Surrogate-model predictions

Within ML-estimated r²SCAN+rVV10, hexagonal La(0001) with a cubic Ca(110) overlayer is found to have a work of separation of 1.25 J/m^2.
tetragonal Ca<sub>4</sub>As<sub>2</sub>O(001) with a layered LiNbO<sub>2</sub>(0001) overlayer was studied in ML-estimated r²SCAN+rVV10, where its work of separation equals 0.99 J/m^2.
Within ML-estimated r²SCAN+rVV10, L12 VRh<sub>3</sub>(100) with an α-Ti<sub>3</sub>AlC<sub>2</sub>(0001) overlayer is found to have a work of separation of 5.34 J/m^2.
P212121 GeF2(100) on Pmc21 AlGaN2(100) [wurtzite (11-20)] was studied in ML-estimated r²SCAN+rVV10, where its work of separation equals 1.39 J/m^2.